Rough figures, taken from calculations and perturbed at random.

For the shift of the electron barrier of the selenium dopant occupying silicon site 29 (surrounded by 7 Ti, 1 Ge and 1 Si) in the film of an a-Ti<sub>0.50</sub>(Si,Ge)0.50-on-Si<sub>0.5</sub>Ge<sub>0.5</sub> contact (wide sample 9), approximate r2SCAN (VASP, relaxed) yields 0.03 eV.
The entry for the gallium dopant replacing silicon at site 2 of plane 1, next to 1 Ti, 2 Ge and 2 Si atoms, at the interface between Si<sub>0.5</sub>Ge<sub>0.5</sub> and amorphous Ti<sub>0.33</sub>(Si,Ge)0.67 (sample 2) records the approximate HSE06 + spin-orbit coupling shift of the electron barrier as 0.15 eV.
For the shift of the electron barrier for Se in a void of the film (site 2, with 2 Ti and 6 Si as neighbours) at a contact of amorphous Ti0.50Si0.50 on Si, sample 1, the approximate HSE06 + spin-orbit coupling value is about 0.10 eV.
Entry for the S dopant occupying Si site 1 in the amorphous Ti<sub>0.50</sub>Si<sub>0.50</sub> contact film on Si (wide sample 9, neighboring atoms: 2 Ti and 2 Si): approximate HSE06 (VASP, unrelaxed, spin: True) shift of the electron barrier = -0.21 eV.
If approximate r2SCAN (Ansatz, on VASP's structure, spin orbit: False) is used for P for Si in plane 2 (site 4, with 4 Si as neighbours) at a contact of amorphous Pt0.50Si0.50 on Si, sample 2, the resulting shift of the electron barrier is -0.4 eV.
Note that the approximate r2SCAN (VASP, relaxed) shift of the electron barrier for substitutional Se on Si site 1 of plane 3, with 4 Si nearest neighbors, in wide sample 1 of an amorphous Ti<sub>0.50</sub>Si<sub>0.50</sub> contact to Si is about -0.25 eV.
Density functional theory with approximate r2SCAN (VASP, relaxed, spin orbit: False) puts the shift of the electron barrier for the antimony impurity occupying silicon site 1 in plane 4, surrounded by 4 Si, at an amorphous Ti<sub>0.50</sub>Si<sub>0.50</sub> contact on silicon (sample 14) at about -0.40 eV.
For a-Ti<sub>0.50</sub>(Si,Ge)0.50/Si<sub>0.5</sub>Ge<sub>0.5</sub> (contact sample 3, dopant: B on Ge, plane 4, site 3, NN: 3 Ge, 1 Si), the shift of the electron barrier at the approximate r2SCAN (VASP, unrelaxed, k points: 4) level of theory is about 0.4 eV.
The shift of the electron barrier that approximate r2SCAN (VASP, relaxed) assigns to a substitutional antimony dopant at the a-Ti<sub>0.50</sub>(Si,Ge)0.50-on-Si<sub>0.5</sub>Ge<sub>0.5</sub> contact (wide sample 3, atomic layer 5, Si site 1, neighbouring atoms: 3 Ge and 1 Si) is about -0.40 eV.
